Estimates from a network trained on simulations for real and hypothetical materials.

At the ML-HSE06 hybrid DFT level, monoclinic C10H10IPO4 in P2_1/m shows a predicted energy gap of 4.20 eV. At the ML-r2SCAN meta-GGA level, the (42-1) surface of CaY7Ag2GeSi6Sb3 in Cm shows a surface energy per unit area of 0.92 J m-2. According to ML-r2SCAN+rVV10 with HSE06 band edges, single-layer MoTe2 in contact with TaC(100) (remark: this method failed a lab check) has a φBn of 0.27 eV. At the ML-r2SCAN+rVV10 level, orthorhombic lanthanum copper indium selenide (La2CuInSe4) in Cmcm shows a bulk modulus of 46.7 GPa. According to ML-r2SCAN meta-GGA, orthorhombic Y2Ni9Ga intermetallic in Cmmm has a plasma frequency of 3.45 eV. At the ML-r2SCAN on a learned potential's paths level, As migration by the vacancy mechanism in SnAs3 in P-4m2 (path: the easiest) shows an Em of 0.50 eV. At the ML-DFT (PBEsol) level, the (113) surface plane of tetragonal yttrium ruthenium copper carbide (Y2RuCuC) in P4/mmm shows a surface energy per unit area of 1.66 J m-2. According to ML-r2SCAN meta-GGA, amorphous Al66Zr34 (remark: a learned potential made the glass) has a formation energy of -0.27 eV atom⁻¹.